Estimates, from a fitted model

# ML-estimated rigidity modulus [GPa]; ML-estimated formation enthalpy per atom [eV/atom]; ML-estimated thermal conductivity [W/m·K]; ML-estimated polycrystalline bulk modulus [gigapascals]
BaSe₀.₀₁S₀.₉₉O₄: 21.0 -2.5 2.37 57
tetragonal BaDy₂Ga₂O₇ (I4/mmm): 78 -3.1 2.93 149
Fe₃Se: 36.2 -0.09 3.66 100
CoCu2Ge: 58 -0.07 36.2 154
CuCdGaSe3: 22.8 -0.61 1.78 61
Mn₀.₉₅Mg₀.₀₅As: 37.3 -0.32 6.9 40.5
H₂O₅SiSr₂: 35.0 -2.7 1.96 66
Mn₀.₇Mg₂.₃Sb₁.₄₉₂₅Bi₀.₄₉₇₅Te₀.₀₁: 19.0 -0.44 1.98 41.8